A machine-learned model estimated all of the following values to approximate the stated functional; they are not calculations or measurements. Some random noise has been added.

The interfacial work of separation obtained with surrogate r²SCAN for the Au(001)/bixbyite-structured In₂O₃(110) interface after the addition of B at an areal density of 6.9 nm^-2 (remark: not checked against measurements) is 1.0 J m-2.
Estimated attachment energy (one extra neutral interstitial joining a neutral cluster, positive if bound) for the complex formed when interstitial Cl joins a dopant-vacancy complex of composition In4V in diamond cubic Si (Fd-3m) (surrogate HSE): about 3.93 eV.
What does surrogate r²SCAN+rVV10 give for the relaxed work of adhesion of Pt(111) in contact with WO₃(010) across an interface containing 13.5 atoms of Cl per square nanometre (remark: this method failed a lab check: a work of adhesion's change between two substrates)? 0.5 J m-2.
The surrogate r²SCAN functional places the solute segregation energy (energy with the dopant at its preferred interface site less that with it in the semiconductor) for substitutional P at the RhSi/Ge(001) interface (remark: an idealized interface) at -1.6 eV.
Result for the (V_As–Zrᵢ) defect complex in zinc blende gallium arsenide, surrogate HSE level, pair binding energy (positive means attraction) for neutral defects: 2.80 eV.
Going by surrogate HSE, the total binding energy (energy released on assembling the neutral cluster from isolated neutral defects) for the vacancy-centred SiTeV cluster in α-germanium should be 2.19 eV.
Going by surrogate r²SCAN+rVV10, the film-substrate work of separation (including relaxation, with the impurity remaining on the surface where it is more stable) for Au(111) on W₂C(111) with 12.2 atoms of Cl per square nanometre trapped beneath the film (remark: this method has passed no lab check, and failed one on pairs that react) should be 0.5 J m-2.
[surrogate r²SCAN] The segregation energy (dopant energy at the best interface site minus that inside the semiconductor) for an extra Hf atom between lattice sites where Ni₂Ge meets Ge(001) (remark: an idealized interface) is -2.9 eV.
With the surrogate r²SCAN functional, the dopant segregation energy (best interface site relative to the semiconductor interior, negative if the interface is preferred) for the W_i defect at the junction of GdSi (FeB type) and Si(110) (remark: an idealized interface) works out to -4.5 eV.
For the Ta (bcc)/Ge(110) heterointerface hosting substitutional Te on the Ge site (remark: an idealized interface), the surrogate r²SCAN dopant segregation energy is about -3.0 eV.
The surrogate r²SCAN+rVV10 data give the work of separation for a layer of Co(0001) on a substrate of Sr-terminated SrHfO₃(101) with a sheet density of 5.3e14 N atoms per cm² sandwiched between them (remark: this method failed a lab check: a work of adhesion's change between two substrates) as 1.2 J m-2.
For Bi(0001) deposited over a sheet density of 2.5e14 F atoms per cm² on CoSi₂(111) (remark: not checked against measurements), we find the surrogate r²SCAN relaxed work of separation to be 0.18 J m-2.
Surrogate HSE predicts the pairwise binding energy for the first-neighbour pair formed by a vacant W site and Ti substituting for W in 1L-WS₂ (remark: all defects neutral) to be 0.9 eV.
We consider a pair made of interstitial B and a Co substitutional on Si in zinc-blende SiGe (chemically ordered alloy), for which the surrogate HSE binding energy of the complex (positive if bound) for neutral defects is about 2.42 eV.
